Properties predicted by machine learning for known or invented materials (not first-principles results):

Calculations on RbNdO<sub>2</sub>(10-14) (R-3m) contacted by Ag<sub>3</sub>Sn(001) (Pmmn) with ML-r²SCAN+rVV10 with HSE06 band edges (remark: this method failed a lab check; 4f levels left out) yield an n-type barrier height of 2.26 eV. With ML-r²SCAN+rVV10 with HSE06 band edges, we obtain for CaZn<sub>2</sub>As<sub>2</sub>(0001) (P-3m1) contacted by chromium tetraboride (100) (Pnnm) (remark: this method failed a lab check) an n-type barrier height of 0.68 eV. Calculations on Pm-3m NiAl(110) on R3m Sb2TeSe2(0001) with ML-r²SCAN+rVV10 with HSE06 band edges (remark: this method failed a lab check) yield an n-type barrier height of -0.16 eV. With ML-r²SCAN+rVV10 with HSE06 band edges, we obtain for Hf<sub>2</sub>N<sub>2</sub>S(01-11) (P-3m1) contacted by hafnium disilicide (021) (Cmcm) (remark: this method failed a lab check) an n-type barrier height of 0.26 eV. With ML-r²SCAN+rVV10 with HSE06 band edges, we obtain for R-3m PdCoO2(01-12) on P42/mnm MgF2(100) (remark: this method failed a lab check) an n-type barrier height of 3.51 eV. With ML-r²SCAN+rVV10 with HSE06 band edges, we obtain for Im-3m Mo(110) on P41212 TeO2(101) (remark: this method failed a lab check) an n-type barrier height of 1.65 eV. With ML-r²SCAN+rVV10 with HSE06 band edges, we obtain for calcium oxide (100) (Fm-3m) contacted by Ti<sub>2</sub>AlC(0001) (P6<sub>3</sub>/mmc) (remark: this method failed a lab check) an n-type barrier height of 1.02 eV. With ML-r²SCAN+rVV10 with HSE06 band edges, we obtain for tin telluride (100) (Fm-3m) contacted by AuZn(100) (Pm-3m) (remark: this method failed a lab check) an n-type barrier height of 0.32 eV. With ML-r²SCAN+rVV10 with HSE06 band edges, we obtain for lithium oxide (111) (Fm-3m) contacted by MnIr(112) (P4/mmm), fit 2 (remark: this method failed a lab check) an n-type barrier height of 3.43 eV. Calculations on magnesium pyrovanadate (010) (P-1) contacted by copper(111) (Fm-3m) with ML-r²SCAN+rVV10 with HSE06 band edges (remark: this method failed a lab check) yield an n-type barrier height of 0.46 eV. Calculations on SnF<sub>3</sub>(100) (Fm-3m) contacted by YMg(111) (Pm-3m) with ML-r²SCAN+rVV10 with HSE06 band edges (remark: this method failed a lab check) yield an n-type barrier height of 0.56 eV. With ML-r²SCAN+rVV10 with HSE06 band edges, we obtain for K<sub>2</sub>HgO<sub>2</sub>(001) (I4/mmm) contacted by indium(101) (I4/mmm) (remark: this method failed a lab check) an n-type barrier height of 1.13 eV.